At the ML-RPBE level, the (010) surface of ZrNbAl (Amm2) shows a DFT-RPBE adsorption energy E_ads of H of -0.9 eV.
According to ML-RPBE, the (001) face of Y12GaAl7 (I4/mcm) has a RPBE-calculated adsorption energy E_ads for OH of -2.3 eV.